Output of a DFT surrogate for known or invented materials

crystal	symmetry	functional	result
Ir$_{2}$Sn$_{3}$NiFeZn$_{7}$Sr$_{2}$	C2	ML-r2SCAN, quasi-harmonic to first order	α$_{V}$/3 at 300 K (r2SCAN) 13.9 ppm/°C
Sc$_{2}$Li$_{2}$B$_{2}$TeO$_{10}$	P2$_{1}$/c	ML-DFT-r2SCAN	average linear thermal expansion coefficient at 300 K 7.7 ppm/°C